Machine-learning estimates, not calculations

CuAu-I ordered InGaAs2 [P-4m2], Si at an In site next to a C_i interstitial, an ordered alloy; ML-estimated HSE06; binding energy (Fermi level at mid-gap): 0.67 eV
β-Si3N4, complex of a S atom occupying a N site and Sc substituting for Si; ML-predicted HSE06; complex binding energy with E_F at the valence band's top: 0.75 eV
diamond cubic Si, Zn on the Si sublattice and interstitial Mn side by side; estimated HSE06; binding energy of the pair in charge state -1: 1.5 eV
monoclinic ZrO2, Na on the Zr site paired with a Ta atom occupying a Zr site; ML-estimated HSE06; binding energy with pair and constituents neutral: 4.73 eV
wurtzite GaN, interstitial C atom with substitutional Ca on the Ga site as its nearest neighbour; ML-HSE06; pair binding energy (Ca_Ga(-1) + C_i(+1) → Ca_Ga–C_i(0)): 1.02 eV
diamond, complex of bismuth replacing a carbon atom and antimony at a carbon site; estimated HSE06; pair binding energy (Bi_C(0) + Sb_C(+1) → Bi_C–Sb_C(+1)): -1.38 eV
4H-SiC, Zr_Si substitutional defect and substitutional Pt on the Si site side by side; ML-estimated HSE06; binding energy of the pair in charge state 0: 0.23 eV
HfZrO4 [Pc], single P atom replacing Zr adjacent to one La atom in place of a host Zr atom, an ordered alloy; ML-predicted HSE06; charge-neutral pair binding energy: 4.57 eV